Crystal & Symmetry & System & Method & Remark & Result \\
\hline
Zr$_{3}$Nb$_{4}$N$_{8}$(10$\bar{1}$) surface & Cm, monoclinic & - & ML-DFT (r2SCAN) & - & E$_{surf}$ 1.5 J/m^2 \\
Pt$_{8}$Ni & I4/mmm, tetragonal & - & ML-DFT (r2SCAN) & - & shear modulus of elasticity 74 GPa \\
GeSi$_{2}$Te$_{5}$ & P$\bar{1}$, triclinic & V$_{Te}$ defect & ML-hybrid DFT (HSE06) & further charges may be stable & (+1/0) donor level above the valence band 0.2 eV \\
YAl$_{3}$C$_{3}$ & Aem2, orthorhombic & - & ML-DFT (r2SCAN) & - & shear modulus of elasticity 126 GPa \\
rock-salt NpS(100) surface & - & - & ML-r2SCAN+rVV10 & - & WF 2.5 eV \\
Zn3AlAs3 & I-4m2 & - & ML-hybrid DFT (HSE06) & - & electronic dielectric constant 11 \\
Zr$_{2}$Pa$_{2}$Ni$_{2}$RuRh & Fm$\bar{3}$m, cubic & - & ML-DFT (r2SCAN) & - & E$_{f}$ -0.5 eV atom⁻¹ \\
Ti$_{2}$Nb$_{2}$C$_{3}$ & P6$_{3}$mc, hexagonal & - & ML-DFT (r2SCAN) & - & shear modulus of elasticity 156 GPa \\
Hg$_{3}$S$_{2}$F$_{2}$ & I2$_{1}$3, cubic & - & ML-DFT (r2SCAN) & - & E$_{f}$ -0.9 eV atom⁻¹ \\
a-P$_{2}$O$_{5}$/GaN insulator-semiconductor interface & - & - & ML-r2SCAN with hybrid band edges & a learned potential made the glass; this method failed a lab check & CBO (P$_{2}$O$_{5}$ relative to GaN) 4.8 eV \\
MnO$_{2}$(110) on Si(110), lattice match 4 & - & - & ML-r2SCAN+rVV10 with HSE06 band edges & - & VBO (MnO$_{2}$ relative to Si) -1.1 eV \\
Fe4Al3 & I4/mmm & - & ML-r2SCAN, from the Fermi surface & - & mean free-carrier plasma frequency ω$_{pl}$ 3.3 eV \\
amorphous silicon aluminum yttrium oxide (Si$_{0.35}$Al$_{0.32}$Y$_{0.33}$O$_{1.675}$) & - & - & ML-r2SCAN+rVV10 & a learned potential made the glass & mass density 3.6 g/cc \\
Zr$_{2}$SeS$_{5}$ & Pm, monoclinic & - & ML-r2SCAN+rVV10 & - & compression modulus 41 GPa \\
K$_{2}$BaAuBO$_{3}$ & P6$_{3}$/mmc, hexagonal & at 300 K & ML-DFT (r2SCAN) & - & lattice thermal conductivity without isotope scattering 1.1 W/m-K \\
PbGeO$_{3}$–LaScO$_{3}$ heterointerface grown on K$_{0.5}$Ag$_{0.5}$Ta$_{0.75}$Sb$_{0.25}$O$_{3}$(001) & - & - & an ML model of a dielectric-dependent hybrid + SOC & this method failed a lab check & CBO (LaScO$_{3}$ relative to PbGeO$_{3}$) 3.9 eV \\
SrHfO3/NaNbO3 on BaSnO3(001) & - & - & an ML model of a dielectric-dependent hybrid + SOC & this method failed a lab check & VBO (SrHfO$_{3}$ relative to NaNbO$_{3}$) -0.7 eV \\
Ge(111) with a Ta$_{2}$Co overlayer & - & - & ML-DFT (r2SCAN) & - & specific interfacial energy 0.7 J/m^2 \\
RhTe$_{2}$/1L-MoSSe (S side down) & - & - & ML-r2SCAN+rVV10 with HSE06 band edges & this method failed a lab check & electron barrier height 0.6 eV \\
Zn$_{3}$Si$_{12}$Pd$_{15}$Pt$_{2}$ & P$\bar{4}$m2, tetragonal & - & ML-DFT (r2SCAN) & - & bulk resistivity at room temperature 26 μΩ·cm \\
BaMg2Ru2O7 & I4/mmm & - & ML-DFT (r2SCAN) & - & shear modulus of elasticity 92 GPa \\
CeK$_{2}$SO$_{6}$ & R$\bar{3}$, rhombohedral & - & ML-DFT (r2SCAN) & - & estimated energy band gap 1.8 eV \\
KCuSe$_{2}$(331) surface & Cccm, orthorhombic & - & ML-DFT (r2SCAN) & - & E$_{surf}$ 0.2 J/m^2 \\
Yb$_{2}$Mn$_{3}$Pt & P4$_{2}$/n, tetragonal & - & ML-DFT (r2SCAN) & - & ω$_{p}$ 1.4 eV \\
Cu(001) on V2C(110) (ζ-Fe2N structure) & - & - & ML-r2SCAN+rVV10 & this method failed a lab check & ideal work of separation 3.5 J/m^2 \\
BaMg9Al2Sn9 & Pmn21 & (230) surface & ML-DFT (PBEsol) & - & E$_{surf}$ 0.6 J/m^2 \\
Au4Sn2Sb & P21/m & (100) surface & ML-RPBE & - & DFT-RPBE adsorption energy E$_{ads}$ of H 0.3 eV \\
Heusler MgPd$_{2}$In & - & - & ML-DFT (r2SCAN) & - & estimated energy band gap 0.0 eV \\
amorphous S-Te-Ge (15 at.% Te and 7 at.% Ge, balance S) & - & - & ML-r2SCAN+rVV10 & a learned potential made the glass & mass density 2.9 g/cc \\
TbNiPt$_{5}$ & P4/mmm, tetragonal & - & ML-DFT (r2SCAN) & - & bulk resistivity at room temperature 18 μΩ·cm \\
Y$_{5}$GeSb$_{3}$(10$\bar{1}$0) surface & P6$_{3}$/mcm, hexagonal & - & an ML model of the study of adsorption in HSE06+D4 (starting from r2SCAN's structures) & - & adsorption energy ΔE_S calculated with HSE06+D4 -3.1 eV \\
amorphous La54Zr35Te11 oxide & - & - & ML-r2SCAN with HSE06's shift & a learned potential made the glass; this method failed a lab check & estimated Tauc gap energy E$_{T}$ 4.3 eV \\